Surrogate-model predictions

Formula  Functional  Remark  Work of separation [J/m²]
film of HoRh (110) on TaTe2 (20-1)  estimated r²SCAN+rVV10  -  1.52
film of LaCd (111) on CaMg2Bi2 (0001)  estimated r²SCAN+rVV10  this method failed a lab check: work of separation  1.39